Formula  Symmetry  System  Functional  Remark  Result
chalcopyrite-type CuPN2 (101)/kesterite Cu2ZnSnS4 (001) heterointerface  -  -  ML-r2SCAN+rVV10 with HSE06 band edges  -  valence offset (film less substrate) -0.63 eV
tetragonal BaTe3 (100) covered by MAX-phase Ti2AlN (0001)  -  -  ML-r2SCAN+rVV10 with HSE06 band edges  this method failed a lab check  electron barrier 1.13 eV
orthorhombic Cs2NaGdP2  Ibam, orthorhombic  -  ML-DFT-r2SCAN  -  static dielectric constant 12.3
Ba0.5Pb0.5Hf0.75Ti0.25O3/KTaO3 on La0.5Y0.5Ga0.25Sc0.75O3(001)  -  -  an ML model of a dielectric-dependent hybrid with spin–orbit coupling  this method failed a lab check  electron barrier from the first layer into the second -0.64 eV
tetragonal Cu8Al  I4/mmm, tetragonal  neutral Cu vacancy, Cu-rich limit  ML-DFT-r2SCAN  -  formation energy 0.98 eV
monoclinic AgZnGaTe3  Cm, monoclinic  Si on the Ga site, at the defect's most favorable μ limit  ML-r2SCAN+rVV10 with HSE06 band edges  further charges may be stable  formation energy with Fermi level in mid gap 0.85 eV
amorphous Si43Sn41Co16 oxide  -  -  ML-r2SCAN+rVV10  a learned potential made the glass  Young's modulus 81 GPa
HgMgS (Hg fraction 0.0625)/ZnSeTe (Te fraction 0.375) interface, pseudomorphic on GaAs(001)  -  -  ML-HSE06 with spin–orbit coupling  this method failed a lab check  hole barrier from the first layer into the second -2.00 eV
Ge8TeSeS3O3  P-4m2  -  ML-r2SCAN+rVV10  -  hole mass 0.48 m_e
orthorhombic Ti2VN3  Immm, orthorhombic  (1 0 3) surface plane  ML-DFT-r2SCAN  -  work function 2.98 eV
SrZnF4  I41/a  -  ML-DFT-r2SCAN  -  hole mass 10.3 m_e
trigonal Dy4S3I  P3m1, trigonal  -  ML-DFT-r2SCAN  -  formation energy -1.94 eV per atom